Estimated by a model fitted to DFT

Crystal  Theory  Remark  Result
Sn (110) (I41/amd)/Bi2Se3 (0001) (R-3m)  estimated r2SCAN+rVV10  this method failed a lab check: work of separation  separation work 0.37 J/m^2
YB12 (100) (Fm-3m)/NbGa3 (112) (I4/mmm)  estimated r2SCAN+rVV10  -  separation work 3.5 J/m^2
Ba2PbO4 (112) (I4/mmm)/GeTe (11-20) (R3m)  estimated r2SCAN+rVV10  -  separation work 0.89 J/m^2
La (111) on NiSi (011)  estimated r2SCAN+rVV10  this method has passed no lab check, and failed one on pairs that react  ideal work of separation (W_sep) 3.13 J/m^2
Fm-3m LuS(100) on Fd-3m LaPt2(100)  estimated r2SCAN+rVV10  -  separation work 2.29 J/m^2
Cu3Au (100) (Pm-3m)/Pd (100) (Fm-3m)  estimated r2SCAN+rVV10  -  separation work 3.95 J/m^2
LaNi2 (111) (Fd-3m)/Ca5P3O12F (0001) (P63/m)  estimated r2SCAN+rVV10  this method failed a lab check: work of separation  separation work 0.91 J/m^2
Zr2Si (001) (I4/mcm)/TiRu (100) (Pm-3m)  estimated r2SCAN+rVV10  -  separation work 5.72 J/m^2
TiAlN2 (110) (P4/mmm) [rock salt (100)]/YCu5 (0001) (P6/mmm)  estimated r2SCAN+rVV10  -  separation work 1.8 J/m^2
Y2C3 (100) (I-43d)/Mo2N (100) (I41/amd)  estimated r2SCAN+rVV10  -  separation work 2.17 J/m^2
LiRhO2 (0001) (R-3m)/GaP (110) (F-43m)  estimated r2SCAN+rVV10  -  separation work 0.55 J/m^2
Li (110) on TiAl-terminated Ti3AlC (111)  estimated r2SCAN+rVV10  this method has passed no lab check, and failed one on pairs that react  ideal work of separation (W_sep) 1.83 J/m^2
LuNbO4 (010) (C2/c)/Bi2Se3 (0001) (R-3m)  estimated r2SCAN+rVV10  -  separation work 0.26 J/m^2
ZrGe2 (010) (Cmcm)/ZrO2 (100) (P42/nmc)  estimated r2SCAN+rVV10  this method failed a lab check: work of separation  separation work 1.51 J/m^2
V2MoO8 (010) (Cmm2)/GaGeTe (0001) (R-3m)  estimated r2SCAN+rVV10  -  separation work 0.33 J/m^2
Ti2O (0001) (P-3m1)/Nb3Sn (100) (Pm-3n)  estimated r2SCAN+rVV10  -  separation work 3.95 J/m^2
LaPt2 (111) (Fd-3m)/B13C2 (0001) (R-3m)  estimated r2SCAN+rVV10  -  separation work 4.16 J/m^2
P63/mmc LiNbO2(0001) on Fddd Ag2SeO4(001)  estimated r2SCAN+rVV10  -  separation work 1.07 J/m^2
MgBe2N2 (10-11) (P-3m1)/NaBr (100) (Fm-3m)  estimated r2SCAN+rVV10  -  separation work 0.3 J/m^2
Tl (0001) on quartz-type GeO2 (0001)  estimated r2SCAN+rVV10  this method failed a lab check: a work of adhesion's change between two substrates  ideal work of separation (W_sep) 0.47 J/m^2
RhSi (111) (P213)/Yb (111) (Fm-3m)  estimated r2SCAN+rVV10  -  separation work 3.58 J/m^2
I41md NbAs(001) on Pm-3m TmAu(111)  estimated r2SCAN+rVV10  -  separation work 3.01 J/m^2
ScGe (001) (Cmcm)/IrGe (011) (Pnma)  estimated r2SCAN+rVV10  -  separation work 2.67 J/m^2
Ni2In3 (10-10) (P-3m1)/Ta2Te3 (20-1) (C2/m)  estimated r2SCAN+rVV10  -  separation work 1 J/m^2
Ti5Si4 (001) (P41212)/Ti3InN (100) (Pm-3m)  estimated r2SCAN+rVV10  -  separation work 3.59 J/m^2
I41/amd ThCl4(101) on Pnma BeAl2O4(100)  estimated r2SCAN+rVV10  -  separation work 0.9 J/m^2
MoSi2 (110) (I4/mmm)/Er2O2Se (0001) (P-3m1)  estimated r2SCAN+rVV10  this method failed a lab check: work of separation  separation work 1.33 J/m^2
Zr3AlN (010) (Cmcm)/LaSb (100) (Fm-3m)  estimated r2SCAN+rVV10  -  separation work 2.08 J/m^2
YB6 (111) (Pm-3m)/Cd (0001) (P63/mmc)  estimated r2SCAN+rVV10  -  separation work 0.93 J/m^2
Pm-3m LaPd3(100) on I4/mcm V5Si3(100)  estimated r2SCAN+rVV10  -  separation work 4.17 J/m^2
MgAu (110) (Pm-3m)/ZrMo2 (100) (Fd-3m)  estimated r2SCAN+rVV10  -  separation work 3.09 J/m^2
ThIr5 (10-10) (P6/mmm)/Y4C5 (110) (Pbam)  estimated r2SCAN+rVV10  -  separation work 3.06 J/m^2